Estimates for ideal, clean interfaces

PdCoO2(01−12) covered by Al3Sc(111) by estimated r2SCAN+rVV10 (remark: this method has passed no lab check, and failed one on pairs that react) => work of interfacial separation per unit area 2.98 J/m2
I41/amd Sn(110) on P4/mbm V3B2(110) by estimated r2SCAN+rVV10 => interface separation energy 3.39 J/m2